Surrogate-model predictions for known or invented materials (not first-principles results):

β-In$_{0.5}$Ga$_{1.5}$O$_{3}$/β-Al$_{0.25}$In$_{0.25}$Ga$_{1.5}$O$_{3}$ interface, coherently strained to ($\bar{2}$01)-oriented β-Al$_{0.75}$Ga$_{1.25}$O$_{3}$ by an ML model of a dielectric-dependent hybrid+SOC (remark: this method failed a lab check) => hole barrier from the first layer into the second 0.22 eV
Y4Pt3Zn (Imm2) by ML-r2SCAN => resistivity at 300 K 45.3 μΩ cm
AlRb$_{3}$Sb$_{2}$ (No. 97) by ML-r2SCAN+rVV10 => energy of formation -0.54 eV per atom
HgCu$_{2}$SiSe$_{3}$S (No. 8), fluorine-for-selenium substitution, in the growth environment that most promotes this defect by ML-r2SCAN with HSE06 band edges (remark: further charges may be stable) => formation energy with Fermi level in mid gap 1.01 eV
Ti$_{2}$ZrSiO$_{8}$ (No. 15) by ML-r2SCAN+U+rVV10 (remark: without LO-TO splitting) => top optical phonon 920 cm⁻¹
Au$_{2}$Cu$_{3}$ (No. 83) by ML-r2SCAN => bulk modulus 159 GPa
Sn$_{4}$GaV$_{10}$Ge (No. 127) by ML-r2SCAN => plasma frequency 1.50 eV
amorphous As12Sb9Te79 by ML-r2SCAN with HSE06's shift (remark: a learned potential made the glass; this method failed a lab check) => predicted Tauc gap 0.53 eV
ZnY$_{2}$O$_{4}$ (No. 164) by ML-HSE06 => predicted band gap 4.63 eV
VPd3 on ZnS(110) by ML-r2SCAN => interface energy 0.98 J/m²
WFe$_{9}$V$_{9}$Mn$_{3}$ (No. 221) by ML-r2SCAN => mean linear thermal expansion at 300 K 9.7 ppm/K
MoMgSr$_{2}$N$_{4}$ (No. 59) by ML-r2SCAN => predicted band gap 1.95 eV
interface between Hf$_{3}$Si$_{2}$ and β-Ga$_{2}$O$_{3}$ (100) by ML-r2SCAN => interface energy -2.25 J/m²
cubic zinc nitride, (110) surface by an ML model of the study of adsorption in HSE06 (starting from r2SCAN's structures) => adsorption energy of O by HSE06 1.74 eV
In$_{5}$Rb$_{2}$Cs$_{3}$O$_{10}$ (No. 9) by ML-r2SCAN => predicted band gap 2.22 eV
Sr-ended SrVO$_{3}$ (001) (cubic perovskite structure) with a Rh (001) overlayer by ML-r2SCAN+rVV10 (remark: this method failed a lab check) => work of separation 1.47 J/m²